{"compound": "tetragonal Pd2SnTi2", "space_group": "#127", "method": "ML-DFT-r2SCAN", "lowest plasmon frequency [eV]": 12.7}
{"compound": "orthorhombic AuC2GaZr4", "space_group": "#38", "method": "ML-DFT-r2SCAN", "lowest plasmon frequency [eV]": 16.2}
{"compound": "rhombohedral Gd2Ir3Si", "space_group": "#166", "method": "ML-DFT-r2SCAN", "lowest plasmon frequency [eV]": 17.0}
{"compound": "K8Cu3In4N5", "space_group": "Immm", "method": "ML-DFT-r2SCAN", "lowest plasmon frequency [eV]": 4.6}
{"compound": "monoclinic Au2BaMg3", "space_group": "#12", "method": "ML-DFT-r2SCAN", "lowest plasmon frequency [eV]": 8.4}
{"compound": "monoclinic C5Sc8", "space_group": "#12", "method": "ML-DFT-r2SCAN", "lowest plasmon frequency [eV]": 12.8}
{"compound": "Mg2Ag2P3", "space_group": "C2/m", "method": "ML-DFT-r2SCAN", "lowest plasmon frequency [eV]": 15.7}
{"compound": "orthorhombic C3Rh3Ta3V4", "space_group": "#74", "method": "ML-DFT-r2SCAN", "lowest plasmon frequency [eV]": 15.5}
{"compound": "orthorhombic Cu8LaSi4Sr", "space_group": "#31", "method": "ML-DFT-r2SCAN", "lowest plasmon frequency [eV]": 14.4}
{"compound": "tetragonal Ga3Ni12Ti", "space_group": "#123", "method": "ML-DFT-r2SCAN", "lowest plasmon frequency [eV]": 15.8}
{"compound": "hexagonal Au3Mg5Sn", "space_group": "#193", "method": "ML-DFT-r2SCAN", "lowest plasmon frequency [eV]": 10.4}
{"compound": "Bi5Y3S8", "space_group": "Amm2", "method": "ML-DFT-r2SCAN", "lowest plasmon frequency [eV]": 14.1}